Crystal; Symmetry; Method; Drude plasma energy ħΩ_p [eV]
intermetallic Nb3Fe3Pd8Pt4; P1; ML-r2SCAN meta-GGA; 2.57